Calculated results with some random noise added

Q: What does approximate HSE06 give for interstitial F in monoclinic HfO2 (remark: the host may rearrange around F_i(0); F_i can rearrange into a lower defect)?
A: The thermodynamic 0/-1 level above the valence band is 1.52 eV.